## Tb$_2$Se$_2$S (R$\bar{3}$m)
ML-HSE06+D3 results
remark: 4f levels left out
predicted band gap including spin-orbit coupling: 2.08 eV

## Eu2O2Te (P-3m1)
ML-DFT-r2SCAN results
elastic constant C$_{12}$: 63 GPa

## VCoGe$_2$O$_6$ (C2/c)
ML-r2SCAN+U and HSE06 results
maximum polar-mode LO frequency ω$_{LO}$: 880 1/cm

## SrY3GaS3 (P2221)
ML-DFT-PBEsol results
magnetic moment: 0.000 Bohr magnetons per atom

## InAu$_2$La$_5$ (I4/mcm)
ML-DFT-r2SCAN results
magnetic moment: 0.076 Bohr magnetons per atom

## GaZrCa$_6$ (I4/mmm)
ML-DFT-r2SCAN results
minimum plasma frequency: 1.74 eV

## Y$_3$La$_3$Ba$_2$Sb$_8$ (I$\bar{4}$)
ML-r2SCAN+rVV10 results
Young's modulus of elasticity: 73 GPa

## GaDyP$_3$N$_3$O$_6$ (P$\bar{1}$)
ML-PBE0 results
remark: 4f levels left out
predicted smallest valence-to-conduction band separation at the same k-point: 6.77 eV

## Sr$_2$CuNi$_5$ (Pbam)
ML-DFT-r2SCAN results
RMS Fermi velocity: 2.56 ×10⁵ m/s

## NiPtGe2 (Pmc21)
ML-DFT-r2SCAN results
optical dielectric constant (real part, 633 nm): 4.2

## ZrHSeCl (R3m)
ML-DFT-HSE06 results
predicted band gap including spin-orbit coupling: 2.55 eV

## La$_6$Si$_5$ (Ibam)
ML-DFT-r2SCAN results
bandwidth of hyperbolic dispersion: 0.000 eV